Predictions of a model fitted to DFT for known or invented materials.

- C₂₈H₂₈Cu₂I₂N₆O₂ in P1̄: ML-r2SCAN+rVV10 hole mass 14 m_e
- C₆H₁₂N₂O₇Te in P1̄: ML-r2SCAN+rVV10 hole mass 6 m_e
- K2LiBiBr6 in P4/mmm: ML-r2SCAN+rVV10 hole mass 0.8 m_e
- SrSiB2O6 in P212121: ML-r2SCAN+U hole mass 10 m_e
- CsCu₂NbTe₄ in Pna2₁: ML-r2SCAN+rVV10 hole mass 0.9 m_e
- AuGeS₃Sc in Cmcm: ML-r2SCAN hole mass 0.5 m_e
- HfIn₂O₁₈S₃Sn₂ in P6₃: ML-r2SCAN+U hole mass 14 m_e
- Au₂CuF₈ in P4₂/mnm: ML-r2SCAN+U+rVV10 hole mass 7 m_e
- Zn4Cd3HgO2F12 in R3m: ML-r2SCAN hole mass 5 m_e
- CH₅PSBr₃ in P1: ML-r2SCAN+rVV10 hole mass 2.7 m_e
- Be2Zn4Cl9F3 in P42/m: ML-r2SCAN+rVV10 hole mass 5 m_e
- C₉H₅RbN₂O₂ in P1̄: ML-r2SCAN+rVV10 hole mass 9 m_e
- Ba₄F₁₄Sr₃ in P6̄2m: ML-r2SCAN hole mass 11 m_e
- Cs₂CuFe₄O₈ in Immm: ML-r2SCAN hole mass 6 m_e
- Se2H6Sr3I6N2O2 in Pnnm: ML-r2SCAN+rVV10 hole mass 2.1 m_e
- AlK₃P₂ in P1̄: ML-r2SCAN+rVV10 hole mass 3 m_e
- Nb₂O₃S₃Sn in Cc: ML-r2SCAN hole mass 1.7 m_e
- As₇Ba₂Br in P2₁/m: ML-r2SCAN hole mass 1.0 m_e
- LiNiRuF6 in P63/mcm: ML-r2SCAN+U hole mass 16 m_e
- C₄H₄CoN₂O₆V₂ in C2/c: ML-r2SCAN+rVV10 hole mass 9 m_e
- CdKS₃Sc in P2₁/m: ML-r2SCAN+rVV10, without spin-orbit coupling, averaged at 300 K, over all directions mean hole mass 1.1 mₑ
- Ba₅Sb₁₂Sr₁₀ in Amm2: ML-r2SCAN+rVV10 hole mass 0.7 m_e
- Mg2Ni2Al2O9 in Cmcm: ML-r2SCAN hole mass 3 m_e
- Cr₂MoO₆Si in P2₁/c: ML-r2SCAN+U hole mass 7 m_e
- H₁₆N₂O₇SSi₉ in P2₁: ML-r2SCAN+rVV10 hole mass 8 m_e
- Cs3VCr2Mo2C2O17 in P-1: ML-r2SCAN+U hole mass 30 m_e
- Bi₃InO₁₈Si₆ in P3: ML-r2SCAN hole mass 2.5 m_e
- LiFeSe2 in I-42d: ML-r2SCAN+rVV10 hole mass 1.3 m_e
- AlFS in I4̄m2: ML-r2SCAN hole mass 1.1 m_e
- ordered Cd₀.₈Zn₀.₂S in P6₃mc, carriers: holes: ML-HSE06 with spin-orbit coupling where it matters, averaged at 300 K, over all directions mean hole mass in HSE06 1.2 mₑ
- Mg2Ga2PN5 in Cmc21: ML-r2SCAN+rVV10 hole mass 1.6 m_e
- Ca2P2Se6 in R-3: ML-r2SCAN+rVV10 hole mass 1.7 m_e